- BaHo2NiO5 (space group Immm): ML-r²SCAN ε_s 23